Estimated by a model fitted to DFT

ML-predicted r²SCAN+rVV10 run on AlB2-type YSi₂(11-20) on InSe(0001) (P6₃/mmc) (remark: this method failed a lab check: work of separation) finished: work of separation W_sep = 0.55 J/m²
ML-predicted r²SCAN+rVV10 run on Nb₅Ge₃(110) on InTe(110) finished: work of separation W_sep = 2.29 J/m²
ML-predicted r²SCAN+rVV10 run on PrMg₂(110) on cubic CdS(110) (remark: this method failed a lab check: work of separation) finished: work of separation W_sep = 2 J/m²
ML-predicted r²SCAN+rVV10 run on Nb₅Ge₃(110) on Pt₂Te₃(0001) finished: work of separation W_sep = 1.86 J/m²
ML-predicted r²SCAN+rVV10 run on Fm-3m Ir(100) on I41/amd YSi2(001) finished: work of separation W_sep = 6.72 J/m²
ML-predicted r²SCAN+rVV10 run on Ag(111) on Hf(0001) finished: work of separation W_sep = 3.08 J/m²
ML-predicted r²SCAN+rVV10 run on ZrS₃(001) on YAlO₃(100) finished: work of separation W_sep = 0.49 J/m²
ML-predicted r²SCAN+rVV10 run on Fm-3m CaO(100) on Pnnm FeSe2(001) finished: work of separation W_sep = 0.6 J/m²
ML-predicted r²SCAN+rVV10 run on MgAg(100) on LaBi(100) finished: work of separation W_sep = 1.41 J/m²
ML-predicted r²SCAN+rVV10 run on Ta(110)/Sr-ended SrSnO₃(010) (remark: this method failed a lab check: a work of adhesion's change between two substrates) finished: work of separation W_sep = 1.61 J/m²
ML-predicted r²SCAN+rVV10 run on Pm-3m TlBr(110) on I-42d CaGeN2(001) finished: work of separation W_sep = 0.93 J/m²
ML-predicted r²SCAN+rVV10 run on NbPd₃(001) on CoSi₂(110) finished: work of separation W_sep = 4.34 J/m²
ML-predicted r²SCAN+rVV10 run on R-3m PdCoO2(01-15) on Fd-3m LaRu2(111) finished: work of separation W_sep = 3.28 J/m²
ML-predicted r²SCAN+rVV10 run on HfRu(100) on Rh(100) finished: work of separation W_sep = 5.88 J/m²
ML-predicted r²SCAN+rVV10 run on BaF₂(111) on Sn₂S₃(001) finished: work of separation W_sep = 0.3 J/m²
ML-predicted r²SCAN+rVV10 run on Rb₂SnCl₆(110) on Sb₂Se₃(100) finished: work of separation W_sep = 0.19 J/m²